Estimated by a model fitted to DFT

According to ML-predicted HSE06, B substituting for C paired with one K atom in an interstitial position at nearest-neighbour distance in 4H-SiC (remark: shallow levels aren't counted) has a thermodynamic +1/0 level above the valence band of 0.26 eV.